Estimates from a network trained on simulations for materials that may not exist.

crystal  space group  case  functional  result
Ba$_{2}$WO$_{2}$N$_{2}$  Pnma  -  ML-DFT-r2SCAN  CBM effective mass 1.18 m₀
body-centered cubic Al  -  isolated Bi solute atom  ML-DFT-r2SCAN  heat of solution ΔH$_{sol}$ from the pure element 1.87 eV